Estimates, from a fitted model

# ML-estimated specific resistance [μΩ cm]; ML-estimated thermal conductivity k [W/(m K)]; ML-estimated shear modulus [GPa]
CeZn2Si2 = 62, 11.5, 50
Pt3P2 = 28.2, 30.6, 52
AsNbSn = 236, 6.0, 64
GaSiIr3 = 93, 10.7, 93
FeCaPO = 441, 4.62, 49.1
Mn2GeC = 75, 13.9, 76
Re2Ti2Er = 41.3, 21.5, 54
PbCo2Nb = 82, 13.5, 50
Mn2.75Ge1.25 = 273, 5.8, 51
RhF = 44.3, 22.9, 30.5
Ga8GeIr4 = 93, 9.9, 61
Lu3Ru5B2 = 62, 16.1, 76
PtLuCO = 83, 12.7, 62
Mg3PrB = 46.2, 18.9, 31.7
LiNi4Zn3 = 6.2, 122, 57
Ni6NaGe6 = 37.5, 21.6, 60
Sn0.94In0.06 = 28.5, 27.1, 15.2
InMnEr (No. 189) = 126, 2.85, 39.0
Mn3Pb = 274, 3.39, 36.1
HfSc = 47.1, 20.1, 38.2
O2Y2Si3 = 93, 9.8, 60
SrLi2Ge2 = 48.4, 14.4, 31.2
CeCoP2 = 127, 6.4, 68
Fe2Cr6Nb2B11 = 74, 22.2, 188